README: all listed values are machine-learned estimates of what the stated method would give and should not be cited as calculations or measurements. Some random noise has been added.

The predicted solute segregation energy (energy with the dopant at its preferred interface site less that with it in the semiconductor) for erbium monosilicide on SiGe(001) with one Ni atom in an interstitial position at the interface (remark: an idealized interface), using ML-predicted r2SCAN, is -1.86 eV.
What does ML-predicted r2SCAN give for the interfacial segregation energy of Be on a host lattice site in the interfacial region of nickel germanide/SiGe(110) (remark: an idealized interface)? -0.85 eV.
We report the ML-predicted r2SCAN segregation energy (minimum dopant energy over interface sites minus its energy within the semiconductor) for a-Tm0.9Zn0.1O1.45 on germanium(001) with one B atom in place of a host Ge atom at the interface (remark: an idealized interface; a learned potential made the glass) as about -3.66 eV.
Within the ML-predicted r2SCAN approximation, the dopant segregation energy (positive if the dopant prefers the semiconductor interior to every interface site) for a single S atom replacing Si at the interface between a-Ta0.9Nb0.1O2.5 and silicon(001) (remark: an idealized interface; a learned potential made the glass) takes the value -2.4 eV.
Within ML-predicted r2SCAN, the segregation energy for the erbium bismuthide/silicon(111) interface with In at a site normally held by Si (remark: an idealized interface) comes to about -1.15 eV.
When a single Fe interstitial at the interface of SiGe(001) with an overlayer of a-Ti0.8B0.2O1.63N0.18 (remark: an idealized interface; a learned potential made the glass) is treated with ML-predicted r2SCAN, the interface segregation energy is about 0.1 eV.
Modelling the yttrium dihydride/silicon(001) heterointerface hosting one In atom in place of a host Si atom (remark: an idealized interface) with ML-predicted r2SCAN, one finds that the segregation energy is -1.08 eV.
